Machine-learning estimates, not calculations

At the estimated HSE06 level, chlorine on the carbon site beside a bismuth atom occupying a silicon site in 3C-SiC shows a stabilization energy of the pair in Bi_Si(+1) + Cl_C(+3) → Bi_Si–Cl_C(+4) of -1.79 eV.